# ML estimates for known or invented materials

Crystal & Space group & Case & Functional & Remark & Result \\
\hline
orthorhombic GeO$_{3}$Ra & P2$_{1}$2$_{1}$2$_{1}$, No. 19 & O self-interstitial & ML-r2SCAN with HSE06 band edges & further charges may be stable & (-/0) CTL above the VBM 2.8 eV \\
orthorhombic CaZrO$_{3}$ (001) on monoclinic GeS$_{2}$ (001) & - & - & ML-r2SCAN+rVV10 & this method failed a lab check & interface separation energy 0.4 J m⁻² \\
rhombohedral InPt$_{3}$ & R$\bar{3}$m, No. 166 & - & ML-r2SCAN & - & shear modulus 60 GPa \\
tetragonal ordered AlSb$_{0.5}$As$_{0.5}$ & P$\bar{4}$m2, No. 115 & N at the As position & ML-r2SCAN+rVV10 with HSE06 band edges & further charges may be stable & (-/0) CTL above the VBM 1.1 eV \\
rhombohedral HfRh$_{2}$ & R$\bar{3}$, No. 148 & - & ML-r2SCAN & - & predicted electronic band gap 0.0 eV \\
P6/mmm YGa2(0001) on Fm-3m GeTe(110) & - & - & ML-r2SCAN+rVV10 & this method failed a lab check & interface separation energy 2.2 J m⁻² \\
amorphous Hf38Zr25Y26Si11 oxynitride with 29% N & - & - & ML-r2SCAN+rVV10 & a learned potential made the glass & mass density 6.8 g/cm³ \\
orthorhombic LaPd$_{2}$Sr & Pmmn, No. 59 & - & ML-r2SCAN & - & shear modulus 18 GPa \\
glassy (Al$_{2}$O$_{3}$)$_{0.547}$(La$_{2}$O$_{3}$)$_{0.34}$(SiO$_{2}$)$_{0.113}$ & - & - & ML-r2SCAN with HSE06's shift & a learned potential made the glass; this method failed a lab check & predicted Tauc gap 6.0 eV \\
monoclinic (C$_{12}$H$_{10}$O$_{4}$Nb$_{2}$)Cl$_{2}$ & C2, No. 5 & - & ML-HSE06 & - & predicted electronic band gap 2.9 eV \\
ML GaSe/Ag (100) & - & - & ML-r2SCAN+rVV10 with HSE06 band edges & this method failed a lab check & barrier height Φ$_{Bn}$ 0.6 eV \\
cubic technetium & Pm$\bar{3}$n, No. 223 & dilute Zr dopant & ML-r2SCAN & - & dissolution energy from the elemental solute -0.1 eV \\
ZnGa2Se4 & I-4 & Pr on Zn's site, in the growth that favours it most & ML-r2SCAN with HSE06 band edges & further charges may be stable & formation energy ΔE$_{f}$ with the Fermi level at the center of the bandgap 1.7 eV \\
monoclinic Cu$_{4}$O$_{18}$ & P2$_{1}$/c, No. 14 & - & ML-r2SCAN & - & shear modulus 10 GPa \\
monoclinic Al$_{4}$Au$_{2}$Y$_{3}$ & C2/m, No. 12 & - & ML-r2SCAN & - & bulk modulus B 88 GPa \\
tetragonal Hf$_{2}$RhSi$_{2}$ & P4/mbm, No. 127 & (110) slab & ML-PBEsol & - & WF 4.0 eV \\